{"formula": "largely disordered IrSc/amorphous HfSiO4 interface, with 2 O/nm² at the interface", "xc": "ML-DFT (r2SCAN)", "remark": "a learned potential made the glass", "W_sep (unrelaxed) [J/m²]": 3.3}
{"formula": "CaZn(CO3)2", "sg": "R-3", "case": "(0001) surface, from the bulk band edges", "xc": "ML-DFT (r2SCAN)", "valence band maximum below the vacuum level [eV]": 6.9}
{"formula": "Fm-3m SrF2(111) on R-3m AgScO2(01-12), fit 2", "xc": "ML-r2SCAN+rVV10 with HSE06 band edges", "VBO (SrF2 − AgScO2) [eV]": -4.0}
{"formula": "C9H14Br4", "sg": "P-1", "xc": "ML-r2SCAN+rVV10", "conduction-band effective mass [m_e]": 4}